Estimated by a model fitted to DFT

compound	space group	case	method	result
zinc oxide	-	C_{O}-Co_{i}	ML-DFT-HSE06	E_bind for Fermi level at the conduction band minimum (isolated defects minus complex) 1.24 eV
tetragonal rutile tin dioxide	-	B_{Sn}-Ga_{Sn}	ML-estimated DFT-HSE06	E_bind for B_{Sn}′ + Ga_{Sn}′ ⇌ (B_{Sn}–Ga_{Sn})′′ (isolated defects minus complex) -0.24 eV
silicon	-	Ni_{i}-Si_{i}	ML-estimated DFT-HSE06	E_bind for Ni_{i}× + Si_{i}× ⇌ (Ni_{i}–Si_{i})× (isolated defects minus complex) 0.79 eV
sinoite (disilicon dinitride oxide)	-	N_{O}-V_{Si}	estimated DFT-HSE06	E_bind for neutral pair from neutral constituents (isolated defects minus complex) 2.26 eV
gallium nitride	-	C_{N}-Na_{Ga}	surrogate DFT-HSE06	E_bind for C_{N}••• + Na_{Ga}• ⇌ (C_{N}–Na_{Ga})•••• (isolated defects minus complex) 4.97 eV
polar orthorhombic hafnium oxide	Pca21, No. 29	As_{O}-K_{i}	estimated DFT-HSE06	E_bind for Fermi level in the middle of the gap (isolated defects minus complex) 0.47 eV
alpha-alumina	-	Lu_{Al}-Cu_{i}	ML-predicted DFT-HSE06	E_bind for neutral pair from neutral constituents (isolated defects minus complex) 0.65 eV
aluminum nitride	-	Li_{i}-N_{i}	ML-estimated DFT-HSE06	E_bind for Li_{i}• + N_{i}′ ⇌ (Li_{i}–N_{i})× (isolated defects minus complex) 1.37 eV
germanium	-	Te_{Ge}-O_{i}	ML-estimated DFT-HSE06	E_bind for neutral pair from neutral constituents (isolated defects minus complex) 0.11 eV
IGZO	P2/m, No. 10	Ta_{Zn}-Zn_{Ga}, an ordered alloy	ML-estimated DFT-HSE06	E_bind for Ta_{Zn}•• + Zn_{Ga}′ ⇌ (Ta_{Zn}–Zn_{Ga})• (isolated defects minus complex) 0.79 eV
2H-tungsten disulfide	P63/mmc, No. 194	Mn_{W}-O_{i}	ML-predicted DFT-HSE06	E_bind for neutral pair from neutral constituents (isolated defects minus complex) 0.39 eV
gallium arsenide	-	La_{Ga}-Lu_{Ga}	ML-estimated DFT-HSE06	E_bind for Fermi level at the valence band maximum (isolated defects minus complex) -0.04 eV
indium phosphide	-	B_{In}-C_{P}	ML-estimated DFT-HSE06	E_bind for Fermi level in the middle of the gap (isolated defects minus complex) -0.23 eV
gallium antimonide	-	Ga_{Sb}-Lu_{Ga}	ML-DFT-HSE06	E_bind for Fermi level at the valence band maximum (isolated defects minus complex) 0.39 eV
ordered Hf0.5Zr0.5O2	Pc, No. 7	Lu_{Zr}-V_{O}, an ordered alloy	ML-predicted DFT-HSE06	E_bind for Lu_{Zr}′ + V_{O}′′ ⇌ (Lu_{Zr}–V_{O})′′′ (isolated defects minus complex) -0.21 eV
hafnon (hafnium silicate)	-	V_{Si}-Cu_{i}	surrogate DFT-HSE06	E_bind for V_{Si}× + Cu_{i}•• ⇌ (V_{Si}–Cu_{i})•• (isolated defects minus complex) 2.52 eV